{"compound": "ZrCo3Ga2", "space_group": "No. 164", "method": "ML-r2SCAN meta-GGA", "formation energy [eV per atom]": -0.32}
{"compound": "SnGeSb2Te2", "space_group": "P3m1", "method": "ML-r2SCAN+rVV10", "formation energy [eV per atom]": -0.08}
{"compound": "Mg2ReCo4B2As", "space_group": "No. 65", "method": "ML-r2SCAN meta-GGA", "formation energy [eV per atom]": -0.16}
{"compound": "Sr4CuTi", "space_group": "No. 15", "method": "ML-r2SCAN meta-GGA", "formation energy [eV per atom]": 0.13}
{"compound": "La17Zn2In9Ga21Au28", "space_group": "No. 99", "method": "ML-r2SCAN meta-GGA", "formation energy [eV per atom]": -0.75}
{"compound": "CaBa4Se4S", "space_group": "No. 160", "method": "ML-r2SCAN+rVV10", "formation energy [eV per atom]": -2.39}
{"compound": "Sc2Mg2C", "space_group": "No. 165", "method": "ML-r2SCAN meta-GGA", "formation energy [eV per atom]": -0.36}
{"compound": "VNi4Ga3", "space_group": "P4/mmm", "method": "ML-r2SCAN meta-GGA", "formation energy [eV per atom]": -0.32}
{"compound": "Cu2ZnPbS4", "space_group": "No. 111", "method": "ML-r2SCAN meta-GGA", "formation energy [eV per atom]": -0.45}
{"compound": "Sn2Zn3GdGe4", "space_group": "No. 115", "method": "ML-r2SCAN meta-GGA", "formation energy [eV per atom]": -0.10}
{"compound": "Na3CuCd2Bi2O", "space_group": "Immm", "method": "ML-r2SCAN meta-GGA", "formation energy [eV per atom]": -0.53}
{"compound": "Cu2MnZrS4", "space_group": "P21/c", "method": "ML-r2SCAN+rVV10", "formation energy [eV per atom]": -1.03}